ML-r2SCAN predicts that crystalline Mo3NbN4 on amorphous HfO2 (remark: a learned potential made the glass; this method failed a lab check) has an effective work function (EWF) of 3.87 eV.

ML-r2SCAN gives Ca₇RhN₆ in Ibam, orthorhombic (remark: without LO-TO splitting) a highest phonon wavenumber at q = 0 (without LO–TO splitting) of 666 cm-1.

ML-vdW-DF-cx gives RbSe in P63/mmc a formation energy per atom of -0.92 eV per atom.

ML-r2SCAN+rVV10 predicts that HTe₂AcAs₂ in P3̄m1, trigonal has a mh* of 0.46 m_e.